WCs₂Se₂S₂ (space group Pnma, orthorhombic) was studied in ML-r2SCAN meta-GGA (remark: without LO-TO splitting), where its highest-frequency Γ mode without LO–TO splitting equals 476 cm⁻¹.
Ta₂AsTe₂ (space group R3̄m, rhombohedral) was studied in ML-r2SCAN meta-GGA (remark: without LO-TO splitting), where its highest-frequency Γ mode without LO–TO splitting equals 252 cm⁻¹.
BiAl₇Sb₇As₂ (space group I4mm, tetragonal) was studied in ML-r2SCAN+rVV10 (remark: without LO-TO splitting), where its highest-frequency Γ mode without LO–TO splitting equals 364 cm⁻¹.
Hf₃Cr₂Si₂Ge₃Ru₁₀ (space group Fm3̄m, cubic) was studied in ML-r2SCAN meta-GGA (remark: without LO-TO splitting), where its highest-frequency Γ mode without LO–TO splitting equals 317 cm⁻¹.
Within ML-r2SCAN meta-GGA, WHfTe (space group P4/nmm, tetragonal) (remark: without LO-TO splitting) is found to have a highest-frequency Γ mode without LO–TO splitting of 198 cm⁻¹.
Within ML-r2SCAN+U+rVV10, MnSrCs₂Cl₆ (space group Fm3̄m, cubic) (remark: without LO-TO splitting) is found to have a highest-frequency Γ mode without LO–TO splitting of 275 cm⁻¹.
Within ML-r2SCAN meta-GGA, V₆TeW₂S₃ (space group C2/c, monoclinic) (remark: without LO-TO splitting) is found to have a highest-frequency Γ mode without LO–TO splitting of 396 cm⁻¹.
InI₂ (space group C2/c, monoclinic) was studied in ML-r2SCAN meta-GGA (remark: without LO-TO splitting), where its highest-frequency Γ mode without LO–TO splitting equals 172 cm⁻¹.
Within ML-r2SCAN meta-GGA, PdZr₂P (space group P2₁/m, monoclinic) (remark: without LO-TO splitting) is found to have a highest-frequency Γ mode without LO–TO splitting of 316 cm⁻¹.
Within ML-r2SCAN meta-GGA, LuScAl2O6 (space group Pmc21) (remark: without LO-TO splitting) is found to have a highest-frequency Γ mode without LO–TO splitting of 747 cm⁻¹.
SrCoCrP₂O₈ (space group Cm, monoclinic) was studied in ML-r2SCAN+U (remark: without LO-TO splitting), where its highest-frequency Γ mode without LO–TO splitting equals 1147 cm⁻¹.
Within ML-r2SCAN meta-GGA, Hg7Tl2 (space group P-31m) (remark: without LO-TO splitting) is found to have a highest-frequency Γ mode without LO–TO splitting of 119 cm⁻¹.
BaMg3ScGaO7 (space group P63mc) was studied in ML-r2SCAN meta-GGA (remark: without LO-TO splitting), where its highest-frequency Γ mode without LO–TO splitting equals 741 cm⁻¹.
NbAgS3 (space group P3121) was studied in ML-r2SCAN meta-GGA (remark: without LO-TO splitting), where its highest-frequency Γ mode without LO–TO splitting equals 405 cm⁻¹.
Within ML-r2SCANh, Bi₂Zn₂CaO₇ (space group Fdd2, orthorhombic) (remark: without LO-TO splitting) is found to have a highest-frequency Γ mode without LO–TO splitting of 595 cm⁻¹.
Within ML-r2SCAN meta-GGA, TiPbO₃ (space group Amm2, orthorhombic) (remark: without LO-TO splitting) is found to have a highest-frequency Γ mode without LO–TO splitting of 707 cm⁻¹.